1L PdSe$_2$ on a Pd(111) electrode was studied in ML-r²SCAN+rVV10, where its unrelaxed interfacial cleavage energy equals 1.81 J/m2. 1L antimonene on an Os(0001) electrode was studied in ML-r²SCAN+rVV10, where its unrelaxed interfacial cleavage energy equals 1.84 J/m2.